Q: What does ML-r2SCAN give for Na4Al2Zr5Ta4O25 (P1)?
A: The static k value is 28.4.

Task: estimate the ML-r2SCAN result for Tl3CaCd2F9 (P-3m1).
Answer: static k value 26.8